These calculated values have been blurred a little, so none is exact

formula	system	method	transition level below conduction band (+2/+1) [eV]
4H-SiC	vacant C site and substitutional Ge on the Si site side by side	approximate HSE06	1.04